Estimated by a model fitted to DFT

Formula, Theory, Remark, Interfacial work of separation [J/m2]
Pd₃Te₂(010) (Cmcm) on Zn₃P₂(001) (P4₂/nmc), ML-estimated r2SCAN+rVV10, this method failed a lab check: work of separation, 1.51
Ni₃C(101̄4) (R3̄c) on LaBi(100) (Fm3̄m), ML-estimated r2SCAN+rVV10, -, 2.18
NbRu(111) (P4/mmm) on Gd₂BiO₂(103) (I4/mmm), ML-estimated r2SCAN+rVV10, -, 2.6
V₅Si₃(100) (I4/mcm) on Nb₂AlC(101̄0) (P6₃/mmc), ML-estimated r2SCAN+rVV10, -, 3.14
TaNi₂(110) (I4/mmm) on Nb₂B₃(111) (Cmcm), ML-estimated r2SCAN+rVV10, -, 4.31
NdPt₂(100) (Fd3̄m) on Na₂HgO₂(001) (I4/mmm), ML-estimated r2SCAN+rVV10, this method failed a lab check: work of separation, 1.32
P-3m1 TiTe2(0001) on P21/m TaS3(10-1), ML-estimated r2SCAN+rVV10, -, 0.22
Ta(110) (Im3̄m) on HfW₂(111) (Fd3̄m), ML-estimated r2SCAN+rVV10, -, 6.05
P63/mmc AlTi4N3(0001) on C2/c BiVO4(11-1), ML-estimated r2SCAN+rVV10, this method failed a lab check: work of separation, 3.65
KI(100) (Fm3̄m) on AgCoO₂(0001) (P6₃/mmc), ML-estimated r2SCAN+rVV10, -, 0.75
MgPd(111) (Pm3̄m) on NbB₂(101̄1) (P6/mmm), ML-estimated r2SCAN+rVV10, -, 2.63
CaZnF₄(101) (I4₁/a) on Si(110) (Fd3̄m), ML-estimated r2SCAN+rVV10, -, 1.66
InBi(001) (P4/nmm) on Y₂Si₂O₇(010) (C2/m), ML-estimated r2SCAN+rVV10, this method failed a lab check: work of separation, 0.51
Si₂CN₄(100) (Aea2) on RbAlF₄(001) (P4/mbm), ML-estimated r2SCAN+rVV10, -, 0.15
Pnma ThS2(001) on Pm-3m Na3OCl(100), ML-estimated r2SCAN+rVV10, -, 1.53
ScAl₃(100) (Pm3̄m) on TiAl(001) (P4/mmm), ML-estimated r2SCAN+rVV10, -, 5